# Approximate values from a learned model for possibly hypothetical materials (not calculations)

## Al10Zn3In3 (P-62m)
ML-r²SCAN results
lowest principal unscreened plasma frequency: 6.40 eV

## BaMg3Li2 (#191)
ML-r²SCAN results
lowest principal unscreened plasma frequency: 3.37 eV

## Mg5Zr6Cr3Rh5 (#187)
ML-r²SCAN results
lowest principal unscreened plasma frequency: 1.58 eV

## VIr5 (#65)
ML-r²SCAN results
lowest principal unscreened plasma frequency: 4.81 eV

## PtPdTe4 (#12)
ML-r2SCAN+rVV10 results
lowest principal unscreened plasma frequency: 3.93 eV

## VNi8B2 (#12)
ML-r²SCAN results
lowest principal unscreened plasma frequency: 2.62 eV

## NiAu3P2 (#123)
ML-r²SCAN results
lowest principal unscreened plasma frequency: 4.45 eV

## CaMg8Zn4 (I4/mmm)
ML-r²SCAN results
lowest principal unscreened plasma frequency: 5.00 eV